Machine-learning estimates, not calculations

[surrogate r2SCAN+rVV10] I4/mmm TiGa3(001) on Pa-3 PdAs2(100): work of separation W_sep = 2.45 J/m2
[surrogate r2SCAN+rVV10] I4/m Ti5Te4 (100)/Pm-3m YB6 (111): work of separation W_sep = 0.58 J/m2
[surrogate r2SCAN+rVV10] Fm-3m Ni (100)/Cmcm BaZnOS (011) (remark: this method failed a lab check: work of separation): work of separation W_sep = 1.63 J/m2
[surrogate r2SCAN+rVV10] P6_3/mmc Ru (10-10)/R-3c NdAlO3 (10-14) (remark: this method failed a lab check: work of separation): work of separation W_sep = 1.78 J/m2